# Surrogate-model predictions for known or invented materials (not first-principles results)

ML-r2SCAN+rVV10 with HSE06 band edges gives magnesium incorporated on the copper sublattice (Mg_{Cu}) in Cu2 Hg1 Se1 Si1 Te3 (Cm, No. 8) (remark: further charges may be stable) a trap depth E_c − E_t (1+/0) of 0.02 eV. ML-r2SCAN meta-GGA predicts that Ba1 Pt2 Sn1 (R-3m, No. 166) has an absorption cross section per particle volume (C_abs/V) for a small sphere immersed in water, 400 to 700 nm of 26.5 μm²/μm³. ML-r2SCAN meta-GGA predicts that Ca2FeGa4Al2 (I4/mmm) has a longitudinal wave velocity of 4.98 km s⁻¹. ML-r2SCAN+rVV10, against HSE06's band edges predicts that chromium incorporated on the platinum sublattice (Cr_{Pt}) in O2 Pt1 (P-3m1, No. 164) has a trap depth of the deepest defect level, relative to the nearest band edge of 1.16 eV.